PdCa<sub>2</sub>Zn<sub>4</sub> [I4/mmm, No. 139] by ML-DFT-r2SCAN => plasma frequency 4.70 eV
Ga2Te4Pd8Au [I4/mmm] by ML-DFT-PBEsol => shear modulus 28.9 GPa
amorphous Mg42Si41Al17 oxide by ML-DFT-r2SCAN (remark: a learned potential made the glass) => estimated gap with tail states 4.22 eV
CaTiSiSnPd<sub>7</sub> [Fddd, No. 70], Sn_Si–Si_Sn double antisite, charge: 0 by ML-DFT-r2SCAN => energy to exchange two nearby atoms 0.51 eV
PtAg [I4<sub>1</sub>/amd, No. 141] by ML-DFT-r2SCAN => estimated band gap 0.00 eV
SrVNbO<sub>6</sub> [P-31c, No. 163] by ML-DFT-HSE06 => electronic permittivity 4.43
(Ge<sub>6</sub>H<sub>10</sub>P<sub>2</sub>)Cl<sub>2</sub> [P31m, No. 157] by ML-r²SCAN+rVV10 => hole mass 0.97 m_e
ZrB12 on 3C-SiC(001) by ML-r²SCAN with HSE06 band edges (remark: this method failed a lab check) => electron barrier 0.46 eV